Estimates for ideal, clean interfaces

When Pm-3m FeRh(111) on Pm-3n Nb3Sn(111) is calculated with surrogate r2SCAN+rVV10, the work of separation is 4.32 J/m².

When the LaAlO3(11−20)/Fe(110) interface is calculated with surrogate r2SCAN+rVV10 (remark: this method failed a lab check: a work of adhesion's change between two substrates), the work of separation is 1.51 J/m².

When I4/mmm Mn2Au(001) on C2/c Pd5B2(201) is calculated with surrogate r2SCAN+rVV10, the work of separation is 3.31 J/m².

We ran surrogate r2SCAN+rVV10 on the SrZnO2(100) [Pnma]/GaN(111)B [F-43m] interface and found that its work of separation is 1.94 J/m².

When the TiN(100) [Fm-3m]/ThNi2(10-11) [P6/mmm] interface is calculated with surrogate r2SCAN+rVV10, the work of separation is 1.93 J/m².

When the Ti6Ge5(010) [Ibam]/Ga2Se3(010) [Cc] interface is calculated with surrogate r2SCAN+rVV10 (remark: this method failed a lab check: work of separation), the work of separation is 1.28 J/m².

We ran surrogate r2SCAN+rVV10 on the PrMg(100) [Pm-3m]/Sr4As2O(001) [I4/mmm] interface (remark: this method failed a lab check: work of separation) and found that its work of separation is 0.89 J/m².

When the Er(0001) [P6_3/mmc]/TaN(10-11) [P-62m] interface is calculated with surrogate r2SCAN+rVV10, the work of separation is 3.72 J/m².

We ran surrogate r2SCAN+rVV10 on the PdTe2(0001) [P-3m1]/Ti2AlN(0001) [P6_3/mmc] interface and found that its work of separation is 3.02 J/m².

We ran surrogate r2SCAN+rVV10 on the LuMg(100) [Pm-3m]/Ge(100) [Fd-3m] interface (remark: this method failed a lab check: work of separation) and found that its work of separation is 2.68 J/m².

We ran surrogate r2SCAN+rVV10 on the HfMo2(110) [Fd-3m]/LiBr(100) [Fm-3m] interface (remark: this method failed a lab check: work of separation) and found that its work of separation is 0.84 J/m².

We ran surrogate r2SCAN+rVV10 on the NbP(001) [I4_1md]/MgCN2(01-12) [R-3m] interface (remark: this method failed a lab check: work of separation) and found that its work of separation is 1.7 J/m².